Estimates for ideal, clean interfaces

| compound | theory | interface separation energy [J/m²] |
|---|---|---|
| BeSiN2 (010)/GaBO3 (10-11) | estimated r2SCAN+rVV10 | 2.19 |
| Pt (111)/LaNi2 (110) | estimated r2SCAN+rVV10 | 4.17 |